Rough figures, taken from calculations and perturbed at random.

For dicalcium germanide (001) deposited on neodymium oxytelluride (101) (remark: 4f levels left out), the approximate r2SCAN+rVV10 with HSE06 band edges VBO (film relative to the substrate) is about 1.9 eV.
Next is Ca on Zr's site next to Nb on Zr's site in monoclinic ZrO2 (P21/c), where approximate DFT-HSE06 puts the (-1/-2) double acceptor level below the conduction band at 1.2 eV.
The approximate DFT-r2SCAN value of the interfacial segregation energy (Ge bulk reference) for Pb in place of Ge or Si at the interface of Ge on Si0.25Ge0.75(001) (0.79×10¹⁴ per cm²) (remark: the alloy is an ordered stand-in) is 0.03 eV.
Based on approximate r2SCAN+rVV10 with HSE06 band edges, the CBO (top layer relative to the bottom layer) for monolayer CdPSe₃ stacked on monolayer MoSi₂N₄ is estimated at about -0.3 eV.
The approximate DFT-HSE06 data give the binding energy E_b for Fermi energy at the valence band edge (positive if bound) for a La–Hf defect pair (La_Al–Hf_Al) in α-alumina (R3̄c) (remark: Hf_Al–La_Al(+3) may not be converged) as 0.00 eV.
The approximate HSE06 with spin–orbit coupling VBO (first layer relative to the second layer) for the aluminum phosphide–In₀.₀₆₂₅Al₀.₀₆₂₅Ga₀.₈₇₅P heterointerface on GaP(001) is about -0.72 eV.
For the highest transition state energy for dopant hopping of the As–vacancy pair moving on the Si sublattice in 4H-silicon carbide (q = -2, unpaired electrons: 1), approximate DFT-r2SCAN yields about 2.52 eV.
The approximate DFT-HSE06 E_m in the (0 0 1) plane for Brᵢ diffusion in 4H-silicon carbide (q = -1) is about 0.51 eV.
